Estimated by a model fitted to DFT

ML-r²SCAN+rVV10 gives a BaBiO3(111)/RuTe2(110) stack a work of separation of 1.49 J/m².
ML-r²SCAN+rVV10 gives a MgPd(110)/Cs(100) stack a work of separation of 0.79 J/m².
ML-r²SCAN+rVV10 predicts that a Nb2C(100)/hexagonal CdS(10-10) stack (remark: this method failed a lab check: work of separation) has a work of separation of 2 J/m².
ML-r²SCAN+rVV10 gives I4/mmm Gd2BiO2(001) on P6/mmm AlB2(10-12) a work of separation of 2.77 J/m².
ML-r²SCAN+rVV10 gives Ce(001) on ZnWO4(010) (wolframite structure) (remark: this method failed a lab check: a work of adhesion's change between two substrates) a work of separation of 2.37 J/m².
ML-r²SCAN+rVV10 gives a Pd3Sn(111)/tetragonal MoO2(101) stack a work of separation of 1.9 J/m².
ML-r²SCAN+rVV10 gives an IrSi(101)/Gd2O3(110) stack (remark: this method failed a lab check: work of separation) a work of separation of 1.54 J/m².
ML-r²SCAN+rVV10 predicts that a ScRh3(110)/cubic GeTe(100) stack (remark: this method failed a lab check: work of separation) has a work of separation of 3.26 J/m².
ML-r²SCAN+rVV10 gives a Ru5Si3(010)/FeCo(110) stack a work of separation of 4.3 J/m².
ML-r²SCAN+rVV10 gives a MgWO4(110)/IrF3(10-14) stack a work of separation of 2.26 J/m².
ML-r²SCAN+rVV10 gives a Ti5Al2C3(0001)/MoP(10-10) stack a work of separation of 4.54 J/m².
ML-r²SCAN+rVV10 predicts that a WC(11-20)/Bi2Te3(0001) stack (remark: this method failed a lab check: work of separation) has a work of separation of 1.28 J/m².
ML-r²SCAN+rVV10 predicts that a Nb2Se9(001)/SrHfO3(101) stack has a work of separation of 0.46 J/m².
ML-r²SCAN+rVV10 gives a NbAs(001)/BaSe(100) stack (remark: this method failed a lab check: work of separation) a work of separation of 1.27 J/m².
ML-r²SCAN+rVV10 predicts that a TiIr3(110)/CuGaS2(110) stack (remark: this method failed a lab check: work of separation) has a work of separation of 2.66 J/m².
ML-r²SCAN+rVV10 predicts that I4/mmm Bi2O2Se(103) on F-43m LiZnP(110) has a work of separation of 0.76 J/m².
ML-r²SCAN+rVV10 gives an Ir(111)/MnSb(10-11) stack a work of separation of 3.32 J/m².
ML-r²SCAN+rVV10 predicts that I4/mmm Ca4As2O(001) on R-3m CuGaO2(01-12) has a work of separation of 0.98 J/m².
ML-r²SCAN+rVV10 gives a Bi2O2Se(112)/CdF2(111) stack a work of separation of 0.62 J/m².
ML-r²SCAN+rVV10 predicts that Al(111) on top of anti-rutile-structured Ti2N(111) (remark: this method has passed no lab check, and failed one on pairs that react) has a work of separation of 2.43 J/m².
ML-r²SCAN+rVV10 gives Rh(001) on top of orthorhombic perovskite-structured NaTaO3(010) (remark: this method failed a lab check: a work of adhesion's change between two substrates) a work of separation of 0.89 J/m².
ML-r²SCAN+rVV10 gives a ZrB12(110)/ferroelectric orthorhombic HfO2(110) stack (remark: this method failed a lab check: work of separation) a work of separation of 2.76 J/m².
ML-r²SCAN+rVV10 gives a SnO(001)/Si3Ge(112) [diamond structure (110)] stack a work of separation of 0.87 J/m².
ML-r²SCAN+rVV10 gives Al3Sc(111) on top of rhenium diboride-structured ReB2(11−20) (remark: this method has passed no lab check, and failed one on pairs that react) a work of separation of 3.89 J/m².